Properties predicted by machine learning (not first-principles results)

According to ML-r2SCAN, Ac2OC2N4 (space group C2/c, No. 15) (calculated at 300 K) has a lattice thermal conductivity without isotope scattering of 3.4 W/(m·K).
At the ML-LDA level, Y7Si9 (space group P4/m) shows a rigidity modulus of 64 GPa.
According to ML-r2SCAN with HSE06's shift, amorphous arsenic-antimony-boron-selenium (13 at.% As, 19 at.% Sb, 22 at.% B and 46 at.% Se) (remark: a learned potential made the glass; this method failed a lab check) has an estimated Tauc gap of 1.40 eV.
At the ML-r2SCAN level, the O impurity in Al at T = 550 K shows a grain-boundary segregation free energy ΔG_seg of -0.33 eV.
According to ML-r2SCAN+rVV10 with HSE06 band edges, the ilmenite-type ZnTiO3 (10−14)/Mo (110) interface has a ΦBn of 1.12 eV.
At the ML model of an optimally tuned hybrid with spin-orbit coupling level, Sc2BeSiO6 (space group P21/c, No. 14) shows an estimated E_gap of 7.21 eV.
At the ML-r2SCAN with HSE06 band edges level, a native oxygen interstitial in CaSeO4 (space group Cmcm, No. 63) (remark: further charges may be stable) shows a transition level ε(0/−) measured from the VBM of 3.36 eV.
According to ML-r2SCAN, a Sb5Hg2C3(0001) slab (space group R-3m, No. 166) has a surface energy σ of 0.10 J m⁻².
At the ML-r2SCAN level, Cu2BaGe3N2 (space group C2, No. 5) shows an estimated E_gap of 0.00 eV.
According to ML-HSE06+SOC, the Al0.6875Ga0.3125Sb–In0.375Al0.625Sb heterointerface on GaSb(110) (remark: this method failed a lab check) has a valence-band edge of Al0.6875Ga0.3125Sb above that of In0.375Al0.625Sb of -0.17 eV.
At the ML-r2SCAN+rVV10 with HSE06 band edges level, P63/mmc Cr2AlC(0001) on Fm-3m LaP(100) (remark: this method failed a lab check) shows a ΦBn of -0.45 eV.
At the ML model of a dielectric-dependent hybrid+SOC level, the KTa0.25Sb0.75O3–KTaO3 heterointerface on KTa0.75Sb0.25O3(001) (remark: this method failed a lab check) shows a valence-band edge of KTa0.25Sb0.75O3 above that of KTaO3 of -0.26 eV.
According to ML-r2SCAN+U, MnTi3Ag2P6O24 (space group R3, No. 146) has an electron effective mass of 29 m_0.
At the ML-r2SCAN level, Hg8Sr8SeS15 (space group P1, No. 1) (remark: without LO-TO splitting) shows a highest phonon wavenumber at q = 0 (without LO–TO splitting) of 355 cm^-1.
According to ML-r2SCAN with HSE06 band edges, a rubidium monovacancy in HfRbCsO3 (space group P21/m, No. 11) (remark: further charges may be stable) has a transition level ε(0/−) measured from the VBM of 1.18 eV.
According to ML-r2SCAN, Cs2CuFeC6N6 (space group Fm-3m, No. 225) has an effective mass of holes of 3.7 m_0.
At the ML-HSE06 level, ThSc2CaN4 (space group I4/mmm, No. 139) shows an estimated E_gap of 0.94 eV.
According to ML-r2SCAN and r2SCAN+rVV10, ordered Sr0.2Ba0.8Te (space group I4/mmm, No. 139) has a clamped-ion dielectric permittivity ε(∞) of 5.36.
At the ML-r2SCAN+rVV10 with HSE06 band edges level, tetragonal Ni3P (110)/tetragonal PbClF (001) (remark: this method failed a lab check) shows a ΦBn of 0.90 eV.
According to ML-r2SCAN, In8Ti15Te5O52 (space group P-1, No. 2) has a static k value of 31.8.
At the ML-r2SCAN level, ZnSc5GaAl4O16 (space group C2/m) shows a clamped-ion dielectric permittivity ε(∞) of 3.73.
At the ML-r2SCAN with HSE06's shift level, amorphous Hf14.13Ta12.2Al4.82Si0.96O67.9 (remark: a learned potential made the glass; this method failed a lab check) shows an estimated Tauc gap of 4.93 eV.
According to ML-r2SCAN, the (012) surface of Y4Fe4CuGe8Rh3 (space group F222) has a vacuum work function of 4.12 eV.
According to ML-HSE06, a Co4B6O13(110) slab (space group I-43m, No. 217) (from the bulk band edges) has an ionization energy of 7.95 eV.
At the ML-r2SCAN level, BaZnAsH (space group C2/c) (at 300 K) shows a lattice thermal conductivity without isotope scattering of 3.4 W/(m·K).
At the ML-HSE06 level, a nitrogen-on-tellurium substitution in chalcopyrite AlCuTe2 (remark: further charges may be stable) shows a transition level ε(0/−) measured from the VBM of 0.05 eV.
According to ML-HSE06, the (111) surface of Ba2CaWO6 (space group Fm-3m) (from the bulk band edges) has an ionization energy of 3.87 eV.
At the ML-r2SCAN+rVV10 level, amorphous Ge12Sn10Te78 (remark: a learned potential made the glass) shows a density of 5.71 g cm⁻³.
According to ML-r2SCAN+rVV10 with HSE06 band edges, single-layer SnS2/CoSi2 (110) (remark: this method failed a lab check) has a ΦBn of 0.58 eV.
According to ML-r2SCAN+rVV10 with HSE06 band edges, single-layer WSSe (S side down)/Rh (110) (remark: this method failed a lab check) has a ΦBn of 0.77 eV.
At the ML-r2SCAN and r2SCAN+rVV10 level, SnSrCa2Te4 (space group Fd-3m) shows a clamped-ion dielectric permittivity ε(∞) of 7.95.
At the ML-HSE06+SOC level, the Hg0.375Zn0.625S–Si0.59375Ge0.40625 heterointerface on Ge(001) (remark: this method failed a lab check) shows a valence-band edge of Hg0.375Zn0.625S above that of Si0.59375Ge0.40625 of -1.11 eV.